{"formula": "BeAl₂O₄ (101) contacted by Nb (110), fit 2", "xc": "ML-r²SCAN+rVV10 with HSE06 band edges", "remark": "this method failed a lab check", "electron barrier height [eV]": 3.63}
{"formula": "amorphous Fe–Co–B–P (39 at.% Fe, 15 at.% Co, 7 at.% B and 39 at.% P)", "xc": "ML-r2SCAN", "remark": "a learned potential made the glass", "gravimetric density [g cm⁻³]": 6.26}
{"formula": "NiTiTe2", "sg": "P-3m1", "xc": "ML-r²SCAN, quasi-harmonic to first order", "mean linear thermal expansion coefficient at 300 K from r2SCAN [×10⁻⁶ K⁻¹]": 17.7}
{"formula": "fcc Ag", "case": "dilute Ti impurity", "xc": "ML-r2SCAN", "solution energy relative to the elemental solute [eV]": 0.60}
{"formula": "CuInS₂ (110)/Ni₃Sn₄ (20-1)", "xc": "ML-r²SCAN+rVV10", "remark": "this method failed a lab check", "W_sep [J m-2]": 1.14}
{"formula": "tetragonal Ir₅Tb₂SiB₂ (110)", "sg": "P4/mbm", "xc": "ML-r2SCAN", "γ_surf [J m-2]": 2.05}
{"formula": "triclinic W₅Li₇O₁₆", "sg": "P1", "xc": "ML-r²SCAN+U+rVV10", "predicted E_gap [eV]": 1.61}
{"formula": "Ba2Si5Pb3S9O6", "sg": "P1", "case": "(001) surface", "xc": "ML-r²SCAN+rVV10", "IP [eV]": 5.65}
{"formula": "tetragonal Ni₅GeBi (103)", "sg": "I4/mmm", "xc": "ML-r2SCAN", "γ_surf [J m-2]": 1.15}
{"formula": "amorphous magnesium gallium zinc oxide (Ga/(Mg+Ga+Zn) = 0.16, Zn/(Mg+Ga+Zn) = 0.07)", "xc": "ML-r2SCAN", "remark": "a learned potential made the glass", "ε_s": 10.4}
{"formula": "orthorhombic TiBaO₃ (010)", "sg": "Pnma", "xc": "ML-r2SCAN", "γ_surf [J m-2]": 0.94}
{"formula": "orthorhombic Sc₉S₂", "sg": "Ibam", "case": "V_S⁰ defect, S-rich", "xc": "ML-r2SCAN", "E_f [eV]": 4.80}
{"formula": "P63/mmc Cr2AlC(0001) on R-3c Ga2O3(0001)", "xc": "ML-r²SCAN+rVV10 with HSE06 band edges", "remark": "this method failed a lab check", "electron barrier height [eV]": 0.55}
{"formula": "KAgUTe3", "sg": "Cmcm", "xc": "ML-r²SCAN+rVV10", "hole effective mass m_p* [m_e]": 2.22}
{"formula": "monoclinic Tl₄GeTe₄", "sg": "C2/m", "xc": "ML-r²SCAN+rVV10, quasi-harmonic to first order", "mean linear thermal expansion coefficient at 300 K from r2SCAN [×10⁻⁶ K⁻¹]": 24.7}
{"formula": "interface of β-(Al₀.₆₂₅Ga₀.₃₇₅)₂O₃ with β-(In₀.₁₂₅Ga₀.₈₇₅)₂O₃, strained to β-Al₁.₂₅In₀.₅Ga₀.₂₅O₃ (−201)", "xc": "an ML model of a dielectric-dependent hybrid with spin–orbit coupling", "remark": "this method failed a lab check", "valence-band offset (first layer minus the second layer) [eV]": -0.37}